Estimated by a model fitted to DFT

| Crystal | Symmetry | Case | Functional | Remark | Result |
|---|---|---|---|---|---|
| rutile (titanium(IV) oxide) | - | Sb_Ti-I_O | ML-hybrid DFT (HSE06) | shallow levels aren't counted | (+5/+4) charge transition level above the VBM 0.15 eV |
| HfZrO4 (hafnium zirconate) | Pc | Zr_i-Li_i, long-range-ordered alloy | ML-predicted hybrid DFT (HSE06) | shallow levels aren't counted | (+5/+3) charge transition level above the VBM 3.42 eV |
| zincblende zinc telluride | - | Mg hopping between interstitial positions, charge state +2 | estimated hybrid DFT (HSE06) | - | migration barrier 0.75 eV |
| wurtzite AlN | P63mc | B on Al's site next to Mn on Al's site | ML-hybrid DFT (HSE06) | - | pair binding energy (energy released on pairing) for (B_Al–Mn_Al)• formed from B_Al× + Mn_Al• 0.33 eV |
| 4H-carborundum | - | F_i-Se_C | ML-hybrid DFT (HSE06) | - | pair binding energy (energy released on pairing) for (Se_C–F_i)′ formed from Se_C× + F_i′ 0.45 eV |
| Cu2O | Pn-3m | interstitial H next to interstitial N | surrogate hybrid DFT (HSE06) | shallow levels aren't counted | (+1/0) charge transition level above the VBM 0.18 eV |
| wurtzite gallium mononitride | P63mc | Ni_i-P_N | ML-hybrid DFT (HSE06) | shallow levels aren't counted | (+2/+1) charge transition level above the VBM 0.92 eV |
| CdTe | F-43m | Ru migration by the interstitial mechanism, zinc-blende, charge +2 | ML-hybrid DFT (HSE06) | - | migration barrier 0.96 eV |
| sinoite (disilicon dinitride oxide) | - | P_Si-Cl_O | surrogate hybrid DFT (HSE06) | - | pair binding energy (energy released on pairing) for (Cl_O–P_Si)′′ formed from Cl_O′ + P_Si′ 1.12 eV |
| wurtzite BeO | P63mc | P on Be's site next to Y on Be's site | ML-estimated hybrid DFT (HSE06) | - | pair binding energy (energy released on pairing) for (P_Be–Y_Be)× formed from P_Be′ + Y_Be• 1.41 eV |
| C | Fd-3m | Sn on C's site next to interstitial Be | ML-estimated hybrid DFT (HSE06) | shallow levels aren't counted | (+1/0) charge transition level above the VBM 3.21 eV |
| Ge | Fd-3m | H migration by the vacancy mechanism, diamond-cubic, on Ge's site, paired with a vacancy of Ge, charge +1 | ML-DFT (r2SCAN) | - | migration barrier 1.27 eV |
| theta-aluminum(III) oxide | - | Sr_Al-Mg_Al | ML-hybrid DFT (HSE06) | - | pair binding energy (energy released on pairing) for EF at the CBM -0.46 eV |
| HfO2 | Pca21 | interstitial Cr next to interstitial Ni | ML-hybrid DFT (HSE06) | - | pair binding energy (energy released on pairing) for (Cr_i–Ni_i)× formed from Cr_i× + Ni_i× 0.59 eV |
| c-elemental silicon | - | interstitial vanadium neighboring interstitial Co | estimated hybrid DFT (HSE06) | shallow levels aren't counted | (+2/+1) charge transition level above the VBM 0.45 eV |
| rutile germanium(IV) oxide | - | As hopping between interstitial positions, charge state +3 | ML-DFT (r2SCAN) | - | migration barrier 1.97 eV |
| quartz (silicon(IV) oxide) | P3221 | F_i-Te_O | surrogate hybrid DFT (HSE06) | shallow levels aren't counted | (0/-1) charge transition level above the VBM 3.57 eV |
| InGaZnO4 (indium gallium zinc oxide) | P2/m | Mg_In-Ge_In, long-range-ordered alloy | ML-predicted hybrid DFT (HSE06) | - | pair binding energy (energy released on pairing) for (Ge_In–Mg_In)× formed from Ge_In• + Mg_In′ 0.36 eV |
| β-gallium sesquioxide | C2/m | Ca_Ga-Br_O | ML-predicted hybrid DFT (HSE06) | shallow levels aren't counted | (+2/+1) charge transition level above the VBM 0.42 eV |
| monoclinic ZrO2 | P21/c | Ba on Zr's site next to W on Zr's site | ML-estimated hybrid DFT (HSE06) | - | pair binding energy (energy released on pairing) for (Ba_Zr–W_Zr)× formed from Ba_Zr′′ + W_Zr•• 1.21 eV |
| La2O3 | P-3m1 | P migration by the vacancy mechanism, hexagonal, on O's site, paired with a vacancy of O, charge -1 | estimated hybrid DFT (HSE06) | - | migration barrier 2.82 eV |
| beta-trisilicon tetranitride | - | H_i-Sc_Si | surrogate hybrid DFT (HSE06) | - | pair binding energy (energy released on pairing) for (Sc_Si–H_i)× formed from Sc_Si′ + H_i• 1.23 eV |
| wurtzite zinc monoxide | - | Na_i-Ti_Zn | estimated hybrid DFT (HSE06) | shallow levels aren't counted | (+3/+2) charge transition level above the VBM 1.85 eV |
| hexagonal boron nitride | - | B_i-Fe_B | ML-estimated hybrid DFT (HSE06) | shallow levels aren't counted | (+1/0) charge transition level above the VBM 2.31 eV |